- cubic LiNiCuSn(110) (F-43m): ML-RPBE H adsorption energy (RPBE) -0.39 eV